Estimates for ideal, clean interfaces

## P6/mmm ZrB2(10-11) on P-3m1 TiS2(0001)
ML-r2SCAN+rVV10 results
remark: this method failed a lab check: work of separation
work of separation: 1.7 J/m²

## In(001) (I4/mmm) on top of TiSi(001) (Pnma)
ML-r2SCAN+rVV10 results
work of separation: 1.71 J/m²

## Mg2Ge(111) (Fm-3m) on top of GeSe(001) (Pnma)
ML-r2SCAN+rVV10 results
work of separation: 0.51 J/m²

## Pd(100) (Fm-3m) on top of NbRuSb(100) (F-43m)
ML-r2SCAN+rVV10 results
remark: this method failed a lab check: work of separation
work of separation: 3.65 J/m²

## Zn2V2O7(110) (C2/m) on top of LaCuOSe(101) (P4/nmm)
ML-r2SCAN+rVV10 results
work of separation: 0.83 J/m²

## LaCuO3(01-12) (R-3c) on top of YSi2(10-10) (P6/mmm)
ML-r2SCAN+rVV10 results
work of separation: 5.44 J/m²

## P-6m2 WN(10-10) on I41/amd Sn(100)
ML-r2SCAN+rVV10 results
work of separation: 0.79 J/m²

## R-3m RbTmO2(10-14) on P21/c La2SiO5(100)
ML-r2SCAN+rVV10 results
work of separation: 1.26 J/m²